Estimated by a model fitted to DFT

With estimated HSE06, we obtain for a complex of substitutional Sr on the Si sublattice and a Zr_Si substitution in β-Si3N4 a binding energy at E_F = mid-gap of 0.3 eV.
Calculations on C in place of one Ga atom paired with interstitial H in zinc-blende GaSb with ML-predicted HSE06 yield a binding energy, neutral complex from neutral partners of 2.22 eV.
Calculations on substitutional molybdenum on the gallium sublattice paired with yttrium in place of one gallium atom in β-Ga2O3 with ML-predicted HSE06 yield a binding energy when E_F lies at the host's own trapped hole's level of 0.02 eV.
Calculations on the nearest-neighbour pair of Ga substituting for Zn and Fe at a site normally held by Ga in crystalline InGaZnO4, with Ga and Zn ordered in rows with surrogate HSE06 yield a pair binding energy (Fe_Ga(0) + Ga_Zn(+1) → Fe_Ga–Ga_Zn(+1)) of 0.06 eV.
Calculations on the Zn-on-Al substitution and a single Sb atom replacing Al on neighbouring sites in α-Al2O3 [R-3c] with estimated HSE06 yield a complex binding energy for total charge -3 of -0.55 eV.
With surrogate HSE06, we obtain for As on N's site next to Ti on Al's site in wurtzite AlN [P63mc] an energy released by the reaction As_N(+3) + Ti_Al(+1) → As_N–Ti_Al(+4) of -0.98 eV.
Calculations on the La_Hf substitutional defect and one C atom in place of a host Si atom side by side in HfSiO4 [I41/amd] with ML-estimated HSE06 yield a binding energy (attraction positive) for C_Si(+2) + La_Hf(0) → C_Si–La_Hf(+2) of 0.85 eV.
With ML-HSE06, we obtain for C substituting for O with the H interstitial as its nearest neighbour in Si2N2O [Cmc21] an energy lowering upon pairing, C_O(-1) + H_i(+1) → C_O–H_i(0) of 2.71 eV.
Calculations on a vacancy of Mg next to interstitial Cu in MgO [Fm-3m] with ML-HSE06 yield a binding energy (positive if they attract) (v_Mg(-2) + Cu_i(+1) → v_Mg–Cu_i(-1)) of 2.42 eV.
With ML-HSE06, we obtain for Cl occupying one F site and Te on the F sublattice on neighbouring sites in cubic CaF2 a charge-conserving binding energy for Cl_F(+1) + Te_F(+3) → Cl_F–Te_F(+4) of 1 eV.
With ML-HSE06, we obtain for the Ti_W-V_S pair in bulk 2H-WS2 a binding energy (positive if they attract) (Fermi level at mid-gap) of 0.22 eV.
Calculations on the 1NN complex of a single P atom replacing Si with the Cr interstitial in c-Si with ML-estimated HSE06 yield a charge-conserving binding energy for P_Si(+1) + Cr_i(+1) → P_Si–Cr_i(+2) of -0.44 eV.